# Estimates from a network trained on simulations for possibly hypothetical materials (not calculations)

crystalline Ti3Ag/a-Al2O3 gate stack; ML-DFT-r2SCAN (remark: a learned potential made the glass); unrelaxed work of adhesion: 3.5 J/m²
monolayer GaS in contact with Os (10-10); ML-r2SCAN+rVV10 with HSE06 band edges (remark: this method failed a lab check); electron injection barrier: 0.9 eV
a-Zr0.43Al0.35Hf0.12Y0.1O1.78; ML-r2SCAN+rVV10 (remark: a learned potential made the glass); formation energy relative to the pure elements: -3.6 eV per atom
Ru9Fe3In4N4 (#221); ML-DFT-r2SCAN (remark: without LO-TO splitting); highest optical phonon frequency at Γ: 550 cm⁻¹
CuK2Sb (#63), (100) surface; ML-r2SCAN+rVV10; ionisation energy: 1.7 eV
In3RuNb12 (#47); ML-DFT-r2SCAN; ωp: 2.7 eV
AlNb/a-HfSiO4 gate stack; ML-DFT-r2SCAN (remark: a learned potential made the glass); unrelaxed work of adhesion: 1.2 J/m²
Ga2InKCl8 (#164); ML-r2SCAN+rVV10; shear modulus: 5 GPa
amorphous Ti0.8Sn0.2O2 on GaN; ML-r2SCAN with hybrid band edges (remark: a learned potential made the glass; this method failed a lab check); conduction band lineup (Ti0.8Sn0.2O2 measured from GaN): 0.5 eV
In2Zn3Ge6Te9Se3 (#6), point defect Sb(Ge); ML-r2SCAN+rVV10 with HSE06 band edges (remark: further charges may be stable); (+/0) level relative to the valence band maximum: 0.7 eV
TaAgTeO6 (#163), silver vacancy migration, ion charge: 2, path: the easiest; ML-HSE06 on a learned potential's paths; E_mig: 0.9 eV
WO3 (#60), (100) surface; ML-DFT-r2SCAN; E_surf: 0.6 J/m²
a-Ba0.8Hf0.2O1.2 on GaN; ML-r2SCAN with hybrid band edges (remark: a learned potential made the glass; this method failed a lab check); conduction band lineup (Ba0.8Hf0.2O1.2 measured from GaN): 1.2 eV
AgGa3As2Te2 (P-4m2), (001) surface; ML-r2SCAN+rVV10; ionisation energy: 4.8 eV
P2Ni2Al (#71); ML-DFT-r2SCAN; ωp: 4.9 eV
amorphous Sb24As13Ge13Te50; an ML model of a learned potential; mass density: 5.7 g/cc